Machine-learning estimates, not calculations

VH₂(110) on a Rb₂SnCl₆(110) substrate / ML-estimated r2SCAN+rVV10 (remark: this method failed a lab check: work of separation) / W_sep 1.09 J/m^2
V₃Sb(110) on an YGe(010) substrate / ML-estimated r2SCAN+rVV10 / W_sep 3.35 J/m^2
cubic C(111) on a NaNO₃(0001) substrate / ML-estimated r2SCAN+rVV10 / W_sep 1.74 J/m^2
F-43m AgI(110) on P-4m2 HgCdTe2(100) [zincblende (110)] / ML-estimated r2SCAN+rVV10 / W_sep 0.56 J/m^2